ErHg₂ in No. 191 | ML-r2SCAN meta-GGA | shear modulus G: 34.8 GPa
NiO64 in R-3m | ML-r2SCAN meta-GGA | shear modulus G: 6.4 GPa